Output of a DFT surrogate for possibly hypothetical materials (not calculations).

Calculations on TeRh2Si2 [I4/mmm] with ML-r2SCAN yield a ZPVE of 39 meV atom⁻¹. Calculations on CuMg30AlO32 [P4/mmm] with ML-r2SCAN yield a ZPVE of 75 meV atom⁻¹. Calculations on BaSb2 [P2_1/c, monoclinic] with ML-r2SCAN+rVV10 yield a ZPVE of 17 meV atom⁻¹. With ML-r2SCAN, we obtain for Al12BeCo [Amm2, orthorhombic] a ZPVE of 48 meV atom⁻¹. Calculations on La2O6ScY [R-3, rhombohedral] with ML-r2SCAN yield a ZPVE of 54 meV atom⁻¹. With ML-r2SCAN+rVV10, we obtain for BBiMgS4 [P2_1, monoclinic] a ZPVE of 50 meV atom⁻¹. Calculations on Ac2AgGeI4 [Pmmm, orthorhombic] with ML-r2SCAN+rVV10 yield a ZPVE of 15 meV atom⁻¹. Calculations on HgO6Rb2Se2 [R-3m, rhombohedral] with ML-r2SCAN yield a ZPVE of 51 meV atom⁻¹.